Rough figures, taken from calculations and perturbed at random

- α-Al2O3 [R-3c], Hf on Al's site next to Hf on Al's site: approximate HSE06 (remark: some electrons of Hf_Al–Hf_Al(-3) may be the host's own) trap level E$_{t}$ − E$_{v}$ (3-/2-) 7.87 eV
- monoclinic HfO2 [P21/c], Al on Hf's site next to interstitial Cu: approximate HSE06 trap level E$_{t}$ − E$_{v}$ (2-/0) 5.23 eV